Estimates for ideal, clean interfaces

P63/mmc La(0001) on I-42d ZnSnAs2(110) by estimated r2SCAN+rVV10 (remark: this method failed a lab check: work of separation) -> ideal work of separation 2.24 J/m²
film of Sb2Se3(101) on TbN(100) by estimated r2SCAN+rVV10 -> ideal work of separation 0.54 J/m²
film of Ru(0001) on ZrMo2(110) by estimated r2SCAN+rVV10 -> ideal work of separation 5.12 J/m²
Pm-3n Cr3Si(110) on F-43m InSb(100) by estimated r2SCAN+rVV10 (remark: this method failed a lab check: work of separation) -> ideal work of separation 3.16 J/m²
W(110)/Ca-terminated CaSnO3(010) interface by estimated r2SCAN+rVV10 (remark: this method failed a lab check: a work of adhesion's change between two substrates) -> ideal work of separation 1.61 J/m²
R-3m Bi3Se4(0001) on P63/mcm Ti5Si3(0001) by estimated r2SCAN+rVV10 -> ideal work of separation 3.01 J/m²
film of NiMnSb(110) on CdGeAs2(101) by estimated r2SCAN+rVV10 (remark: this method failed a lab check: work of separation) -> ideal work of separation 1.33 J/m²
film of Ti(0001) on Zr3AlN(001) by estimated r2SCAN+rVV10 -> ideal work of separation 3.73 J/m²
film of Bi(01-12) on YNbO4(010) by estimated r2SCAN+rVV10 (remark: this method failed a lab check: work of separation) -> ideal work of separation 0.28 J/m²
film of Mo5Si3(110) on Li2PdO2(001) by estimated r2SCAN+rVV10 (remark: this method failed a lab check: work of separation) -> ideal work of separation 1.3 J/m²
film of InN(0001)A on Ge2Sb2Te5(0001) by estimated r2SCAN+rVV10 -> ideal work of separation 0.98 J/m²
film of Pt(111) on Li3P(10-10) by estimated r2SCAN+rVV10 (remark: this method failed a lab check: work of separation) -> ideal work of separation 2.12 J/m²
Pt(111)/ZnTiO3(10−14) interface by estimated r2SCAN+rVV10 (remark: this method failed a lab check: a work of adhesion's change between two substrates) -> ideal work of separation 1.19 J/m²
film of ZrB12(110) on cubic LaAlO3(110) by estimated r2SCAN+rVV10 (remark: this method failed a lab check: work of separation) -> ideal work of separation 2.22 J/m²
film of TiAl(101) on Ca3PN(110) by estimated r2SCAN+rVV10 (remark: this method failed a lab check: work of separation) -> ideal work of separation 1.3 J/m²
film of FeNi3(110) on β-W(100) by estimated r2SCAN+rVV10 -> ideal work of separation 5.38 J/m²
film of Ta(110) on FeAl3Si2(100) by estimated r2SCAN+rVV10 -> ideal work of separation 4.06 J/m²
film of HfN(100) on ZrB12(100) by estimated r2SCAN+rVV10 -> ideal work of separation 2.86 J/m²
film of Sr3P2O8(0001) on SiC2N4(111) by estimated r2SCAN+rVV10 -> ideal work of separation 1.18 J/m²
film of Rh(100) on PdSi(111) by estimated r2SCAN+rVV10 -> ideal work of separation 4.89 J/m²
film of Ta2N(11-2-1) on WTe2(001) by estimated r2SCAN+rVV10 -> ideal work of separation 1.22 J/m²
I4/m Ta4N5(001) on Fm-3m BaS(100) by estimated r2SCAN+rVV10 (remark: this method failed a lab check: work of separation) -> ideal work of separation 1.02 J/m²
film of Ba2NF(0001) on SrZn2P2(0001) by estimated r2SCAN+rVV10 -> ideal work of separation 0.82 J/m²
Im-3m Mo(110) on I4/mmm Ca2ZnN2(110) by estimated r2SCAN+rVV10 (remark: this method failed a lab check: work of separation) -> ideal work of separation 2.81 J/m²
film of NbIr(110) on Pd13Te3(100) by estimated r2SCAN+rVV10 -> ideal work of separation 4.31 J/m²
film of monoclinic MoO2(10-1) on cubic ZnS(110) by estimated r2SCAN+rVV10 (remark: this method failed a lab check: work of separation) -> ideal work of separation 0.33 J/m²
film of VB2(10-12) on Gd2BiO2(001) by estimated r2SCAN+rVV10 -> ideal work of separation 2.74 J/m²
film of Na(110) on Pt2B(10-10) by estimated r2SCAN+rVV10 -> ideal work of separation 1.97 J/m²
film of KPrS2(0001) on AgGaTe2(101) by estimated r2SCAN+rVV10 -> ideal work of separation 0.31 J/m²
P42/mnm MgF2(110) on I41/amd HfSiO4(101) by estimated r2SCAN+rVV10 -> ideal work of separation 0.77 J/m²
Cmcm ZrSi2(021) on Im-3m W(110) by estimated r2SCAN+rVV10 -> ideal work of separation 4.05 J/m²
film of CrB(010) on Ir(100) by estimated r2SCAN+rVV10 -> ideal work of separation 5.92 J/m²